Surrogate-model predictions

Ni_i diffusion in monoclinic hafnium oxide in P2_1/c, no. 14 (singly positive) was studied in ML-r2SCAN, where its migration barrier equals 2.65 eV.